ML estimates.

With an ML model of a dielectric-dependent hybrid+SOC, we obtain for the KSbO₃/LaScO₃ interface, coherently strained to (001)-oriented SrTiO₃ (remark: this method failed a lab check) a VBO (KSbO₃ − LaScO₃) of -0.58 eV.